Surrogate-model predictions

| Crystal | Theory | Remark | Result |
|---|---|---|---|
| tetragonal CuAl2 (101) deposited on α-Ga (100) | ML-predicted r²SCAN+rVV10 | - | work of interfacial separation 1.72 J/m^2 |
| Ir (001)/MoN (10−10) | ML-predicted r²SCAN+rVV10 | this method has passed no lab check, and failed one on pairs that react | work of separation (WoS) 3.82 J/m^2 |